Approximate values from a learned model

Compound; Symmetry; System; Functional; Surface formation energy [J m⁻²]
CaPdAl₆; P4/mmm; (112) face; ML-DFT-r2SCAN; 1.10
Sr8Ta21Ga14P8N2; Pmn21; (120) surface; ML-DFT-r2SCAN; 1.49
Mg₄B₆O₁₂S; I4̄3m; (100) face; ML-DFT-r2SCAN; 1.45
ZrWS₄; C2/m; (311) face; ML-r2SCAN+rVV10; 0.38